Machine-learning estimates for known or invented materials (not simulated directly).

Formula  Space group  Functional  ε$_s$
ZrTiV$_2$O$_6$  R3  ML-r2SCAN+U and HSE06  20.2
CaV2O6  P1  ML-r2SCAN+U and HSE06  15.3
Nb$_6$B$_4$Pb$_6$O$_{27}$  P1  ML-r²SCAN  49.2
BaHoAgSe$_3$  Cmcm  ML-r2SCAN and r2SCAN+rVV10  15.2
BaTi$_2$O$_4$  Pmma  ML-r2SCAN+U and HSE06  18.0
CsNpPuO6  C2/m  ML-HSE  13.1
Fe$_2$VO$_5$  Cmc2$_1$  ML-r2SCAN+U, with HSE06's ε∞  19.2
LuCrOS$_2$  C2/m  ML-r2SCAN+U, with HSE06's ε∞  16.1
LaDyO$_2$Cl$_2$  P4/nmm  ML-r²SCAN  15.4
Eu2CaZrO6  P21/c  ML-HSE  23.4
ZrFe15P64  C2  ML-r2SCAN and r2SCAN+rVV10  26.2
Sc$_2$Sn$_3$Te$_6$  C2/m  ML-r2SCAN+rVV10  96
GaAl2(PO4)3  C2  ML-r²SCAN  4.75
Ca$_2$GeWO$_6$  P2$_1$/c  ML-r2SCAN+U and HSE06  20.3
TlCu7In8S16  I-4  ML-r²SCAN  13.7
Nd$_2$YTa$_2$SbO$_{12}$  C2/c  ML-HSEsol  18.7
AcYO₄  C2/c  ML-r²SCAN  15.8
Li$_5$InS$_4$  P2$_1$/m  ML-r²SCAN  12.5
CuHg$_2$BS$_4$  I$\bar{4}$2m  ML-r2SCANh  17.9
YIn$_{11}$N$_{12}$  Cm  ML-r²SCAN  13.6
Cs3GaTe3  R3m  ML-r2SCAN and r2SCAN+rVV10  7.5
CuNbF$_6$  P$\bar{1}$  ML-r2SCAN+U and HSE06  7.3
Nd$_9$ThTc$_3$TeO$_{26}$  P2$_1$  ML-r²SCAN  20.7
Sm3AsO7  R-3  ML-r²SCAN  18.3
K$_2$O  P2/c  ML-r2SCAN and r2SCAN+rVV10  8.0
Na$_3$FeH$_5$  Cmcm  ML-r²SCAN  9.4
KNaMnSi$_4$O$_{10}$  P$\bar{1}$  ML-r2SCAN+U and HSE06  6.15
CaRuCl$_6$  Cmmm  ML-r2SCAN and HSE06  6.08
Ca$_2$NI  R$\bar{3}$m  ML-r²SCAN  13.4
Zn$_7$S$_{10}$  R32  ML-r2SCAN and r2SCAN+rVV10  8.5
BaCuSCl  P4/nmm  ML-r²SCAN  12.1
Gd$_7$DyV$_8$O$_{28}$  P1  ML-r2SCAN+U and HSE06  24.7